Surrogate-model predictions

| compound | case | method | remark | transition level above valence band (+3/+2) [eV] |
|---|---|---|---|---|
| polar orthorhombic HfO2 | interstitial Cu next to interstitial O | surrogate HSE06 | shallow levels aren't counted | 0.62 |